Machine-learning estimates, not calculations

compound  theory  remark  work of separation [J/m2]
CoPt(101) [P4/mmm] grown on TaAs2(10-1) [C2/m]  surrogate r²SCAN+rVV10  -  2.33
Fm-3m Cu(100) on Ibam SiSe2(110)  surrogate r²SCAN+rVV10  this method failed a lab check: work of separation  0.59
WP2(111) [Cmc2_1] grown on Pt2Si3(10-10) [P6_3/mmc]  surrogate r²SCAN+rVV10  -  2.22
SrAu2O4(112) [I4_1/a] grown on BaMg2P2(10-11) [P-3m1]  surrogate r²SCAN+rVV10  -  2.44
SiO2(101) [P4_12_12] grown on TlAgTe(001) [Pnma]  surrogate r²SCAN+rVV10  -  1.6
CuZn(110) on MgWO4(010) (wolframite structure)  surrogate r²SCAN+rVV10  this method failed a lab check: a work of adhesion's change between two substrates  0.54
ThRh3(110) [Pm-3m] grown on Ir2Si(100) [Pnma]  surrogate r²SCAN+rVV10  -  4.62
AlGaAs2(001) [P-4m2] [zincblende (100)] grown on SrSnO3(101) [Pnma]  surrogate r²SCAN+rVV10  -  1.39
Sr2Ge(100) [Pnma] grown on AlF3(01-12) [R-3c]  surrogate r²SCAN+rVV10  -  0.69
TaSi2(0001) [P6_422] grown on MoS2(0001) [R3m]  surrogate r²SCAN+rVV10  this method failed a lab check: work of separation  0.73
Ce(001) on ZrSiO4(100) (zircon structure)  surrogate r²SCAN+rVV10  this method failed a lab check: a work of adhesion's change between two substrates  1.74
P63/mmc Ti3Al(0001) on Fm-3m Co2MnSn(100)  surrogate r²SCAN+rVV10  -  4.89
I4/mmm Pt2Si(100) on Pa-3 PdAs2(100)  surrogate r²SCAN+rVV10  -  2.08
YH2(111) [Fm-3m] grown on Hf2Te(001) [C2/m]  surrogate r²SCAN+rVV10  -  1.18
CsPbCl3(100) [Pm-3m] grown on NaInSe2(10-14) [R-3m]  surrogate r²SCAN+rVV10  -  0.46
P63/mmc Ti2GaN(0001) on P63/mcm Sc5Si3(10-10)  surrogate r²SCAN+rVV10  -  3.94